Surrogate-model predictions

* wurtzite GaN, La_Ga substitutional defect next to substitutional S on the N site: ML-HSE06 neutral complex dissociation energy -0.11 eV